{"formula": "Cd6Ga3Si6Ag3P16", "sg": "Fm-3m", "xc": "ML-HSE06", "predicted band gap [eV]": 1.16}